Crystal, Symmetry, Method, Hole effective mass [m_e]
TlZnPdF6, P31m, ML-DFT-r2SCAN, 7
RhNbO4, "P2_1/c, No. 14", ML-DFT-r2SCAN, 2.5
TlLaTeSe, "F-43m, No. 216", ML-DFT-r2SCAN, 0.3
C4H2Cl2N2O3, "P2_12_12_1, No. 19", ML-r²SCAN+rVV10, 10
LaGaTe2, "R-3m, No. 166", ML-DFT-r2SCAN, 0.25
CsCuBrCl, "Cmcm, No. 63", ML-r²SCAN+rVV10, 3.1
Sr3ZrTlTe4Br3, P1, ML-r²SCAN+rVV10, 0.7
CsNa2TaSe4, "I-42m, No. 121", ML-r²SCAN+rVV10, 1.8
Ca2BiSbO6, "P-1, No. 2", ML-r²SCAN+U, 1.7
Er4Te3S4, "C2/m, No. 12", ML-r²SCAN+rVV10, 0.7
LiIO4·3H2O, "P6_3mc, No. 186", ML-r²SCAN+rVV10, 9
ZnIn2Te2Se2, "P2_1/m, No. 11", ML-r²SCAN+rVV10, 0.5
Cs2RbTiCl6, R-3, ML-r²SCAN+U+rVV10, 14
C14H9IN2, "P-1, No. 2", ML-r²SCAN+rVV10, 5
Sr2CrNpO6, "Fm-3m, No. 225", ML-r²SCAN+U, 4
Sr8AsP3Br4, "R-3m, No. 166", ML-r²SCAN+rVV10, 4